{"compound": "Bi2O3", "space_group": "C2/c", "system": "(100) surface, from the bulk band edges", "method": "ML-HSE06", "ionisation energy [eV]": 5.5}
{"compound": "CrB-type NiB(110)/CdSb-type ZnAs(001) interface", "method": "ML-r2SCAN+rVV10", "remark": "this method failed a lab check", "work of separation per unit area [J/m²]": 1.9}
{"compound": "lutetium chloride (LuCl3)", "space_group": "R-3c", "system": "(01-12) facet", "method": "ML-r2SCAN+rVV10", "ionisation energy [eV]": 8.4}
{"compound": "CdS/CdSe0.375S0.625 grown on GaAs(001)", "method": "ML-HSE06+SOC", "remark": "this method failed a lab check", "ΔEv (CdS relative to CdS0.625Se0.375) [eV]": -0.3}